Estimated by a model fitted to DFT

When AuSn(10$\bar{1}$1) [P6$_{3}$/mmc] on an InSb(100) [F$\bar{4}$3m] substrate is calculated with ML-estimated r2SCAN+rVV10 (remark: this method failed a lab check: work of separation), the work of separation is 1.17 J/m².